# Values estimated by a neural network

According to ML-r2SCAN, Zr2Rh on a GaP(110) substrate has an interface energy of -0.51 J/m².
According to ML-r2SCAN, the (110) surface of Ba2Dy3Mg4Zn6Sn5 (Fm-3m) has an electron work function of 3.52 eV.
According to ML-r2SCAN+U+rVV10, CsSrPuBr6 (P-31c, No. 163) has an estimated band gap E_g of 2.03 eV.
According to ML-r2SCAN, TiSnO4 (Cmmm, No. 65) (remark: without LO-TO splitting) has a top zone-centre optical mode of 786 cm-1.
At the ML-r2SCAN+rVV10 level, the (0001) face of As4Te3 (R-3m, No. 166) shows an electron work function of 4.40 eV.
According to ML-r2SCAN, Zn3Au3SiP2 (I4_1/amd, No. 141) has an E_form of -0.09 eV atom⁻¹.
At the ML-r2SCANh level, orthorhombic La2TiO5 shows a static relative permittivity of 23.9.
According to ML-HSE06+SOC, CdSe/Zn0.3125Cd0.375Mg0.3125S0.6875Se0.3125 on InAs0.875P0.125(110) (remark: this method failed a lab check) has a VBM of the first layer relative to the second layer of 0.35 eV.
At the ML-HSE06 level, Al4Bi3As (I-42m, No. 121) shows an estimated band gap E_g of 0.96 eV.
According to ML-r2SCAN+rVV10, C15H15BrN2O3 (P-1, No. 2) has an electron effective mass m* of 7.7 m0.
At the ML-r2SCAN with HSE06 band edges level, lithium on the zinc site (Li_Zn) in zinc silicon arsenide (I-42d, No. 122) (remark: further charges may be stable) shows a (0/-) defect level above the top of the valence band of 0.03 eV.
At the ML-r2SCAN level, LiYO2 (I4_1/amd, No. 141) shows a r2SCAN high-frequency relative permittivity of 3.55.
At the ML-r2SCAN level, the (103) surface of Hf2FePt9 (P4/mmm) shows a surface energy γ of 2.22 J/m².
According to ML-r2SCAN, the (411) face of CoCu8 (I4/mmm, No. 139) has an electron work function of 4.62 eV.
According to ML-HSE06, SmAgTe2 (P3m1) (remark: 4f levels left out) has an estimated band gap E_g of 1.72 eV.
According to ML-r2SCAN, CaZr2ScCu8 (P1, No. 1) has a room-temperature resistivity of 45.6 micro-ohm cm.